* Na2CeMnO4 (sodium cerium manganese oxide) (I-4m2): ML-HSE ε∞ 4.09